fluorite-type DyH2(111) contact on orthorhombic Sc2Te3(001) by ML-r2SCAN+rVV10 with HSE06 band edges (remark: this method failed a lab check; 4f levels left out) -> Schottky barrier Φ_n 0.03 eV
As2 Rh1 [Cmce], Rh_As + As_Rh antisite pair, charge: 0 by ML-r²SCAN -> energy cost of swapping two nearby atoms 3.27 eV
U3TaZn4N8 [P42/ncm], neutral N vacancy, N-rich by ML-r²SCAN -> E_f 2.38 eV
orthorhombic Ru2Ge3, Te atom occupying a Ge lattice site by ML-HSE06 (remark: further charges may be stable) -> E(+1/0) - E_VBM 0.79 eV
amorphous SiCaOxNy (Si:Ca = 88:12, O:N = 58:42) by ML-r2SCAN+rVV10 (remark: a learned potential made the glass) -> gravimetric density 2.71 g/cc
Ag1 Co2 Ga2 La1 Sr5 [P4mm] by ML-r²SCAN -> predicted band gap E_g 0.00 eV
ScPtSb2 [Cmcm], (010) surface by ML-RPBE -> DFT (RPBE) adsorption energy for H* 0.22 eV
Fe2 Pb1 Sc6 [Immm], (013)-oriented surface by ML-r²SCAN -> E_surf 1.30 J m-2